Crystal; Theory; Remark; Formation energy [eV per atom]
a-As35P16Sb21Te28; ML-r2SCAN+rVV10; a learned potential made the glass; 0.1
amorphous Al37Y24Si22B17 oxynitride with 50% N; ML-r2SCAN+rVV10; a learned potential made the glass; -2.3
a-As22Sb27Sn12Te39; ML-r2SCAN+rVV10; a learned potential made the glass; 0.0
a-Si0.63B0.24Zn0.13O1.75; ML-r2SCAN+rVV10; a learned potential made the glass; -2.7
amorphous Sn49Hf22In16Zn13 oxide; ML-r2SCAN+rVV10; a learned potential made the glass; -2.2
a-Al0.45B0.27Ba0.21Si0.07O1.43; ML-r2SCAN+rVV10; a learned potential made the glass; -3.1
a-S22Te19W59; ML-r2SCAN+rVV10; a learned potential made the glass; 0.1
a-As24Si33Te43; ML-r2SCAN+rVV10; a learned potential made the glass; 0.0